Q: What does ML-r2SCAN give for the v$_{\mathrm{Ni}}^{0}$ defect in Ni$_3$Ge$_4$ [Ia$\bar{3}$d] (at the Ni-rich extreme)?
A: The formation energy is 1.0 eV.

Q: What does ML-r2SCAN give for a neutral vacant Se site in Cu2HgSnTe2Se2 [C2] (at the Se-rich extreme)?
A: The formation energy is 1.6 eV.

Q: What does ML-r²SCAN+U give for the v$_{\mathrm{O}}^{0}$ defect in Sr$_4$CoNbO$_8$ [Cmmm] (at the O-rich extreme)?
A: The formation energy is 4.1 eV.

Q: What does ML-r2SCAN give for the v$_{\mathrm{Co}}^{0}$ defect in SrCoTl [P$\bar{6}$2m] (at the Co-rich extreme)?
A: The formation energy is -0.2 eV.